Surrogate-model predictions

Formula & Space group & System & Method & Remark & Result \\
\hline
rhombohedral aluminum(III) oxide & R-3c & diffusion of Al-site Re via Al vacancies, corundum, q=-1 & surrogate HSE06 & - & migration barrier 3.16 eV \\
monoclinic zirconium(IV) oxide & - & defect pair of Hf replacing Zr and Cl replacing O (HfZr–ClO) & surrogate HSE06 & - & Eb (Cl_O⁺¹ + Hf_Zr⁰ -> (Cl_O–Hf_Zr)⁺¹, positive = bound) 0 eV \\
cubic carborundum & F-43m & diffusion of Si-site vanadium via Si vacancies, 3C, q=+2 & surrogate r2SCAN & - & migration barrier 5.85 eV \\
orthorhombic hafnium(IV) oxide & Pca21 & interstitial Pd (Pd_i) diffusion, polar orthorhombic, q=+2 & ML-estimated HSE06 & - & migration barrier 2.34 eV \\
GeO2 & P42/mnm & Al migration by the interstitial mechanism, rutile, charge +1 & ML-r2SCAN & - & migration barrier 1.56 eV \\
monoclinic indium gallium zinc oxide & P2/m & defect pair of interstitial F and Y replacing In (F_i–Y_In), alloy in an ordered configuration & ML-HSE06 & shallow levels aren't counted & (+1/0) donor level above the valence band 0.39 eV \\
monoclinic ordered Hf0.5Zr0.5O2 & Pc & defect pair of Te replacing O and Sc replacing Hf (TeO–ScHf), alloy in an ordered configuration & estimated HSE06 & shallow levels aren't counted & (+3/+1) transition level above the valence band 1.58 eV \\
α-calcium difluoride & - & defect pair of interstitial Ni and Si replacing Ca (Ni_i–Si_Ca) & estimated HSE06 & shallow levels aren't counted & (0/-2) transition level above the valence band 8.14 eV \\
diamond cubic elemental silicon & - & defect pair of interstitial H and interstitial Cr (H_i–Cr_i) & ML-predicted HSE06 & - & Eb (neutral pair from neutral constituents, positive = bound) 2.1 eV \\
rutile titanium(IV) oxide & P42/mnm & defect pair of interstitial vanadium and Mg replacing Ti & ML-HSE06 & - & Eb (Mg_Ti⁻² + vanadium_i⁺¹ -> (Mg_Ti–vanadium_i)⁻¹, positive = bound) 0.38 eV \\
α-quartz silicon(IV) oxide & - & defect pair of interstitial N and interstitial N (N_i–N_i) & surrogate HSE06 & - & Eb (N_i⁰ + N_i⁺¹ -> (N_i–N_i)⁺¹, positive = bound) 2.74 eV \\
beta-trisilicon tetranitride & P63/m & defect pair of In replacing Si and Ag replacing Si (InSi–AgSi) & ML-HSE06 & shallow levels aren't counted & (-3/-4) transition level above the valence band 3.67 eV \\
InP & F-43m & Ga migration by the vacancy mechanism, zinc-blende, on P's site, paired with a vacancy of P, charge -1 & ML-predicted r2SCAN & - & migration barrier 2.28 eV \\
wurtzite aluminium nitride & P63mc & defect pair of Fe replacing Al and C replacing N (FeAl–CN) & surrogate HSE06 & shallow levels aren't counted & (+1/0) donor level above the valence band 0.7 eV \\
cubic boron nitride & F-43m & defect pair of interstitial Fe and a B vacancy (Fe_i–V_B) & ML-predicted HSE06 & - & Eb (Fermi level at the conduction band minimum, positive = bound) 3.48 eV \\
zinc-blende ZnS & - & defect pair of interstitial Ni and Al replacing Zn (Ni_i–Al_Zn) & ML-predicted HSE06 & - & Eb (Al_Zn⁺¹ + Ni_i⁰ -> (Al_Zn–Ni_i)⁺¹, positive = bound) 0.09 eV \\
sphalerite zinc telluride & - & defect pair of Sn replacing Zn and Mg replacing Zn (SnZn–MgZn) & ML-estimated HSE06 & - & Eb (Mg_Zn⁰ + Sn_Zn⁺² -> (Mg_Zn–Sn_Zn)⁺², positive = bound) 0.07 eV \\
ZnO (zinc(II) oxide) & - & K-on-Zn substitution paired with a Si-on-O substitution & estimated HSE06 & shallow levels aren't counted & (0/-1) acceptor level above the valence band 2.11 eV \\
molybdenite (moly disulfide) & P63/mmc & defect pair of interstitial Ni and C replacing S (Ni_i–C_S) & ML-estimated HSE06 & - & Eb (Fermi level at the conduction band minimum, positive = bound) 1.07 eV \\
cubic zinc monoselenide & F-43m & interstitial I (I_i) diffusion, zinc-blende, q=-1 & estimated r2SCAN & - & migration barrier 0.82 eV \\
A-lanthanum sesquioxide & - & defect pair of an O vacancy and Ti replacing La (VO–TiLa) & ML-estimated HSE06 & - & Eb (Ti_La⁻¹ + V_O⁰ -> (Ti_La–V_O)⁻¹, positive = bound) 0.19 eV \\
diamond-cubic germanium & - & defect pair of a substitutional Zn impurity and a substitutional S impurity (ZnGe–SGe) & surrogate HSE06 & - & Eb (S_Ge⁺² + Zn_Ge⁻² -> (S_Ge–Zn_Ge)⁰, positive = bound) 1.73 eV \\
orthorhombic disilicon dinitride oxide & Cmc21 & defect pair of Cu replacing Si and C replacing O (CuSi–CO) & ML-HSE06 & - & Eb (C_O⁻² + Cu_Si⁻³ -> (C_O–Cu_Si)⁻⁵, positive = bound) -2.7 eV \\
β-gallium sesquioxide & - & defect pair of interstitial Li and P replacing Ga (Li_i–P_Ga) & ML-predicted HSE06 & - & Eb (P_Ga⁺² + Li_i⁺¹ -> (P_Ga–Li_i)⁺³, positive = bound) -0.56 eV \\